Machine-learning estimates, not calculations

Within surrogate r²SCAN+rVV10, CaF2(111) with an YB2(10-11) overlayer (remark: this method failed a lab check: work of separation) is found to have a work of separation per unit area of 0.8 J/m2.

TaAs(001) with a SiTe2(01-11) overlayer was studied in surrogate r²SCAN+rVV10, where its work of separation per unit area equals 3.4 J/m2.

Within surrogate r²SCAN+rVV10, Mg3Sb2(0001) with a SrMg(111) overlayer (remark: this method failed a lab check: work of separation) is found to have a work of separation per unit area of 1.3 J/m2.

Within surrogate r²SCAN+rVV10, Ga(010) deposited on OsB2(110) (remark: this method has passed no lab check, and failed one on pairs that react) is found to have an interface separation energy of 2.5 J/m2.

Ta5Si3(110) with a Nb5Si3(110) overlayer was studied in surrogate r²SCAN+rVV10, where its work of separation per unit area equals 6 J/m2.

RbHgF3(100) with a VN(100) overlayer was studied in surrogate r²SCAN+rVV10 (remark: this method failed a lab check: work of separation), where its work of separation per unit area equals 2.3 J/m2.

Within surrogate r²SCAN+rVV10, P63/m Si3N4(10-10) on P63/mmc SrAgP(0001) is found to have a work of separation per unit area of 1.8 J/m2.

Within surrogate r²SCAN+rVV10, Pnma TiSi(001) on P4/mmm FePt(001) is found to have a work of separation per unit area of 4.2 J/m2.

CaSb2O6(11-20) with a ThIr5(10-10) overlayer was studied in surrogate r²SCAN+rVV10 (remark: this method failed a lab check: work of separation), where its work of separation per unit area equals 3.6 J/m2.

Within surrogate r²SCAN+rVV10, Sc4C3(110) with an YAg(110) overlayer (remark: this method failed a lab check: work of separation) is found to have a work of separation per unit area of 2.6 J/m2.

Pt(111) deposited on Ta-terminated tungsten carbide-type TaN(10−12) was studied in surrogate r²SCAN+rVV10 (remark: this method has passed no lab check, and failed one on pairs that react), where its interface separation energy equals 5.6 J/m2.

K2PtCl4(201) with an IrSi(011) overlayer was studied in surrogate r²SCAN+rVV10 (remark: this method failed a lab check: work of separation), where its work of separation per unit area equals 0.5 J/m2.

NaRhO2(10-14) with a ScGe2(021) overlayer was studied in surrogate r²SCAN+rVV10 (remark: this method failed a lab check: work of separation), where its work of separation per unit area equals 1.7 J/m2.

Within surrogate r²SCAN+rVV10, Os(10-11) with a ThNi2(10-11) overlayer is found to have a work of separation per unit area of 4.7 J/m2.

Pb2ZrTiO6(100) [perovskite (110)] with a ScRh3(100) overlayer was studied in surrogate r²SCAN+rVV10 (remark: this method failed a lab check: work of separation), where its work of separation per unit area equals 2.4 J/m2.

Within surrogate r²SCAN+rVV10, AlN(10-10) with a Mo2C(111) overlayer (remark: this method failed a lab check: work of separation) is found to have a work of separation per unit area of 2.4 J/m2.

Within surrogate r²SCAN+rVV10, hexagonal Si3N4(10-10) with a SiGe(110) overlayer is found to have a work of separation per unit area of 2.2 J/m2.

Within surrogate r²SCAN+rVV10, Pnma LaYO3(110) on R3m InSe(0001) is found to have a work of separation per unit area of 0.3 J/m2.

Cmce BaB2Se6(001) on P-4m2 Ga2AsP(112) [zincblende (110)] was studied in surrogate r²SCAN+rVV10, where its work of separation per unit area equals 0.3 J/m2.

Within surrogate r²SCAN+rVV10, TaN(10-10) (P-62m) with an Ag(100) overlayer is found to have a work of separation per unit area of 2.6 J/m2.

Co2MnGa(111) with a ZrTe(10-11) overlayer was studied in surrogate r²SCAN+rVV10, where its work of separation per unit area equals 3.4 J/m2.

Ca2Si(011) with a Nb2O5(111) overlayer was studied in surrogate r²SCAN+rVV10, where its work of separation per unit area equals 1.8 J/m2.

Y3TaO7(110) with a Sr(10-10) overlayer was studied in surrogate r²SCAN+rVV10 (remark: this method failed a lab check: work of separation), where its work of separation per unit area equals 1 J/m2.

Within surrogate r²SCAN+rVV10, HoHg(100) with a Cr5B3(001) overlayer is found to have a work of separation per unit area of 4.3 J/m2.

SrTe(100) with a Bi4Ge3O12(100) overlayer was studied in surrogate r²SCAN+rVV10, where its work of separation per unit area equals 0.9 J/m2.

Within surrogate r²SCAN+rVV10, MoC(11-20) with an YGe(111) overlayer is found to have a work of separation per unit area of 3 J/m2.

Within surrogate r²SCAN+rVV10, ThIr5(0001) with an Ir(111) overlayer is found to have a work of separation per unit area of 5.5 J/m2.

Mo(110) on HfO2(001) (baddeleyite structure) was studied in surrogate r²SCAN+rVV10 (remark: this method failed a lab check: a work of adhesion's change between two substrates), where its interface separation energy equals 2.1 J/m2.

Within surrogate r²SCAN+rVV10, Pr2O2Te(101) with a fcc Co(110) overlayer (remark: this method failed a lab check: work of separation) is found to have a work of separation per unit area of 1.5 J/m2.

Within surrogate r²SCAN+rVV10, YGe(010) with a hexagonal Co(0001) overlayer is found to have a work of separation per unit area of 3.2 J/m2.

Within surrogate r²SCAN+rVV10, Sn(100) deposited on N-terminated Ta2N(0001) (remark: this method has passed no lab check, and failed one on pairs that react) is found to have an interface separation energy of 1 J/m2.

Al3Sc(111) on Mg-ended KMgF3(001) (cubic perovskite structure) was studied in surrogate r²SCAN+rVV10 (remark: this method failed a lab check: a work of adhesion's change between two substrates), where its interface separation energy equals 0.6 J/m2.